crystal & space group & method & electronic density of states at the Fermi level N(EF) [per eV per atom] \\
\hline
YPtGa₂ & Amm2 & ML-r2SCAN & 0.325 \\
Ta₃Ti₅CoRuN₆ & Immm & ML-r2SCAN & 0.415 \\
UWSi & Pnma & ML-r2SCAN & 0.80 \\
Y₂MgAg₂O & Pmmm & ML-r2SCAN & 0.553 \\
Fe10PPd2Ru2Pt12 & Cmmm & ML-r2SCAN & 0.510 \\
YZr₁₈BeH₆ & Pcca & ML-r2SCAN & 0.80 \\
YUS3 & Pnma & ML-r2SCAN & 0.075 \\
Mn₂Co₂Ni₂InSb & P4̄m2 & ML-r2SCAN & 0.282 \\
Ti₄C₂S & Cmcm & ML-r2SCAN & 0.449 \\
Ba₃Sr₄In & P4/mmm & ML-r2SCAN & 0.646 \\
CuAu₄Si & P1̄ & ML-r2SCAN & 0.261 \\
Ag₃Ni₂PtO₆ & C2/m & ML-r2SCAN+U & 0.450 \\